trigonal Pr<sub>2</sub>OS<sub>2</sub> (space group P-3m1) was studied in ML-HSE06, where its reflectivity below the band gap equals 0.16.
monoclinic Cu<sub>2</sub>NiF<sub>8</sub> (space group P2/c) was studied in ML-r²SCAN+U and HSE06, where its reflectivity below the band gap equals 0.09.
cubic NiGaMo<sub>4</sub>S<sub>8</sub> (space group F-43m) was studied in ML-r²SCAN and PBEsol+U, where its reflectivity below the band gap equals 0.36.
trigonal K<sub>8</sub>BaCo<sub>3</sub>F<sub>16</sub> (space group P31m) was studied in ML-HSE06, where its reflectivity below the band gap equals 0.033.
Ba31YO31N (space group C2/m) was studied in ML-HSE06, where its reflectivity below the band gap equals 0.11.
monoclinic TlNaSi<sub>2</sub>O<sub>6</sub> (space group C2/c) was studied in ML-r2SCAN, where its reflectivity below the band gap equals 0.08.
Within ML-HSE06, triclinic AlVWO<sub>6</sub> (space group P-1) is found to have a reflectivity below the band gap of 0.14.
Within ML-r2SCAN, hexagonal SrFeSbO (space group P6<sub>3</sub>mc) is found to have a reflectivity below the band gap of 0.27.